Estimates for ideal, clean interfaces

Formula & Method & Work of separation [J/m²] \\
\hline
film of MAX-phase Zr2InN(0001) on L21 Co2FeAl(111) & ML-predicted r2SCAN+rVV10 & 4.5 \\